Machine-learning estimates, not calculations

1. film of CaWO4 (112) (I41/a) on Y3TaO7 (110) (C2221): surrogate r2SCAN+rVV10 work per unit area to separate the interface into two free surfaces 2.13 J/m2